Output of a DFT surrogate for materials that may not exist (not simulated directly).

## Mo(110) on top of TiAl-terminated antiperovskite-structured Ti3AlC(001)
ML-r2SCAN+rVV10 results
remark: this method failed a lab check
work of adhesion (limited to the metal's work of cohesion): 3.75 J/m²

## Cd(0001) on top of monoclinic tungsten trioxide-structured WO3(010)
ML-r2SCAN+rVV10 results
remark: this method failed a lab check
work of adhesion (limited to the metal's work of cohesion): 0.55 J/m²

## Nb(110) on top of lithium metasilicate-structured Li2SiO3(100)
ML-r2SCAN+rVV10 results
remark: this method failed a lab check
work of adhesion (limited to the metal's work of cohesion): 0.78 J/m²

## Pt(111) on top of Al-terminated 211 MAX-structured V2AlC(0001)
ML-r2SCAN+rVV10 results
remark: this method failed a lab check
work of adhesion (limited to the metal's work of cohesion): 4.28 J/m²

## Cu(111) on top of orthorhombic perovskite-structured LaGaO3(010)
ML-r2SCAN+rVV10 results
remark: this method failed a lab check
work of adhesion (limited to the metal's work of cohesion): 1.85 J/m²

## Na(110) on top of cubic perovskite-structured KTaO3(110)
ML-r2SCAN+rVV10 results
remark: this method failed a lab check
work of adhesion (limited to the metal's work of cohesion): 0.53 J/m²

## Ba(110) on top of MnP-structured PdSi(111)
ML-r2SCAN+rVV10 results
remark: this method failed a lab check
work of adhesion (limited to the metal's work of cohesion): 0.78 J/m²

## La(001) on top of rock salt-structured TiN(110)
ML-r2SCAN+rVV10 results
remark: this method failed a lab check
work of adhesion (limited to the metal's work of cohesion): 1.68 J/m²